Q: What does an ML model of a learned potential give for non-crystalline Si0.47Y0.39Mg0.14O1.665?
A: The dens. is 3.66 g/cm3.

Q: What does an ML model of a learned potential give for non-crystalline Sb0.08P0.35Se0.44S0.13?
A: The dens. is 3.77 g/cm3.

Task: estimate the ML model of a learned potential result for non-crystalline As0.52Se0.48.
Answer: dens. 4.28 g/cm3

Task: estimate the ML model of a learned potential result for non-crystalline Ge0.2Te0.36Se0.44.
Answer: dens. 4.64 g/cm3

Q: What does an ML model of a learned potential give for amorphous Si60Y27Mg13 oxynitride with 12% N?
A: The dens. is 3.33 g/cm3.

Task: estimate the ML model of a learned potential result for non-crystalline gallium strontium oxynitride (Sr/(Ga+Sr) = 0.27, N/(N+O) = 0.11).
Answer: dens. 4.28 g/cm3

Q: What does an ML model of a learned potential give for non-crystalline In0.13Ge0.4Sb0.47?
A: The dens. is 5.51 g/cm3.

Q: What does an ML model of a learned potential give for non-crystalline silicon magnesium oxynitride (Mg/(Si+Mg) = 0.31, N/(N+O) = 0.2)?
A: The dens. is 2.61 g/cm3.

Task: estimate the ML model of a learned potential result for non-crystalline Ge0.14Sb0.14S0.72.
Answer: dens. 2.94 g/cm3

Q: What does an ML model of a learned potential give for non-crystalline Si0.22As0.11Se0.26S0.41?
A: The dens. is 2.51 g/cm3.

Q: What does an ML model of a learned potential give for non-crystalline silicon tantalum scandium oxynitride (Ta/(Si+Ta+Sc) = 0.11, Sc/(Si+Ta+Sc) = 0.11, N/(N+O) = 0.4)?
A: The dens. is 3.46 g/cm3.

Task: estimate the ML model of a learned potential result for non-crystalline aluminum silicon yttrium oxynitride (Si/(Al+Si+Y) = 0.44, Y/(Al+Si+Y) = 0.05, N/(N+O) = 0.33).
Answer: dens. 2.97 g/cm3

Q: What does an ML model of a learned potential give for amorphous As51Al49 oxynitride with 12% N?
A: The dens. is 3.52 g/cm3.

Q: What does an ML model of a learned potential give for amorphous Sb25As20Se55?
A: The dens. is 4.84 g/cm3.

Task: estimate the ML model of a learned potential result for non-crystalline magnesium silicon tantalum oxynitride (Si/(Mg+Si+Ta) = 0.36, Ta/(Mg+Si+Ta) = 0.07, N/(N+O) = 0.35).
Answer: dens. 3.44 g/cm3

Task: estimate the ML model of a learned potential result for non-crystalline Ga0.09Ge0.16As0.21Te0.54.
Answer: dens. 5.20 g/cm3

Q: What does an ML model of a learned potential give for non-crystalline aluminum silicon scandium oxynitride (Si/(Al+Si+Sc) = 0.44, Sc/(Al+Si+Sc) = 0.06, N/(N+O) = 0.26)?
A: The dens. is 2.83 g/cm3.

Task: estimate the ML model of a learned potential result for glassy SiO2-Y2O3-La2O3 (molar ratio 74.2:18.9:6.9).
Answer: dens. 3.67 g/cm3

Q: What does an ML model of a learned potential give for non-crystalline Ga0.24S0.76?
A: The dens. is 2.62 g/cm3.

Task: estimate the ML model of a learned potential result for amorphous Si60Cr29Ti11 oxide.
Answer: dens. 2.74 g/cm3

Task: estimate the ML model of a learned potential result for amorphous Sb70Y22Al8 oxide.
Answer: dens. 4.56 g/cm3

Task: estimate the ML model of a learned potential result for non-crystalline germanium strontium oxynitride (Sr/(Ge+Sr) = 0.16, N/(N+O) = 0.38).
Answer: dens. 4.07 g/cm3

Task: estimate the ML model of a learned potential result for non-crystalline Ge0.4As0.31Te0.2Se0.09.
Answer: dens. 5.01 g/cm3

Q: What does an ML model of a learned potential give for non-crystalline Ta0.5Sr0.31Si0.19O1.94?
A: The dens. is 5.71 g/cm3.